Estimates from a network trained on simulations for real and hypothetical materials (not calculations):

With ML-r2SCAN+rVV10, we obtain for tellurium(IV) oxide(110) in P4₂/mbc (from the bulk band edges) an ionization energy of 6.28 eV.
Calculations on BaSn0.25Ti0.75O3/LaAl0.75Y0.25O3 on BaHf0.25Ti0.75O3(001) with an ML model of a dielectric-dependent hybrid + spin-orbit coupling (remark: this method failed a lab check) yield a hole barrier from the first layer into the second of -0.05 eV.
Calculations on the Ir host with Be solute at T = 550 K with ML-r²SCAN yield a free energy of segregation to grain boundaries of -0.68 eV.
Calculations on glassy Al₀.₆₆Ca₀.₁₈Si₀.₁₆O₁.₀₁N₀.₃₂ with ML-r2SCAN with HSE06's shift (remark: a learned potential made the glass; this method failed a lab check) yield a predicted Tauc gap of 4.96 eV.
Calculations on P in Ru at 650 K with ML-r²SCAN yield a free energy of segregation to grain boundaries of -1.41 eV.
Calculations on a neutral N vacancy in VMo₃N₆ in P6₃mc (N-rich conditions) with ML-r²SCAN yield a formation energy of 1.00 eV.
Calculations on a cubic Si(100)/tetragonal BaCu₂O₂(100) heterostructure with ML-r2SCAN+rVV10 with HSE06 band edges yield a valence offset (film less substrate) of 1.21 eV.
Calculations on Cl at the O position in BaMg₃(CO₃)₄ in R32 with ML-HSE (remark: further charges may be stable) yield a transition level above valence band (+1/0) of 4.10 eV.
Calculations on glassy GeO₂-SrO-Al₂O₃ (molar ratio 69.1:26.2:4.7) with an ML model of a learned potential yield a density of 3.75 g/cm³.
Calculations on CsPaO3 in Pm-3m with ML-r²SCAN yield an electronic permittivity by r2SCAN of 4.48.
Calculations on Pb₂GaSbS₅ in C2 with ML-HSE yield a predicted band gap of 2.01 eV.
Calculations on a hexagonal MoSe₂(0001)/ZrVO₅(101) (Pnma) heterostructure with ML-r2SCAN+rVV10 with HSE06 band edges yield a valence offset (film less substrate) of 2.24 eV.